* NiGaS(BS3) (No. 4): ML-r2SCAN shifted to the HSE06 gap long-wavelength Δn 0.28
* CaNa2RuF8 (P2/m): ML-r2SCAN shifted to the HSE06 gap long-wavelength Δn 0.067
* ordered Na2AgAs0.5P0.5 (No. 38): ML-r2SCAN shifted to the HSE06 gap long-wavelength Δn 0.79
* Li4AlCd2Ge3Te9Se2 (No. 8): ML-r2SCAN+rVV10 shifted to the HSE06 gap long-wavelength Δn 0.198